Machine-learning estimates, not calculations

* θ-Al2O3, Mn_i-Na_i pair: estimated HSE06 (remark: shallow levels aren't counted) transition level for +4/+3 relative to the VBM 0.79 eV
* monoclinic HfO2, Y at a Hf site paired with a K interstitial: ML-estimated HSE06 (remark: shallow levels aren't counted) +1/0 thermodynamic level (from VBM) 0.3 eV
* alpha-quartz SiO2, interstitial carbon beside a Ge_Si substitution: estimated HSE06 binding energy (positive if they attract) (Ge_Si(0) + C_i(-1) → Ge_Si–C_i(-1)) 0.87 eV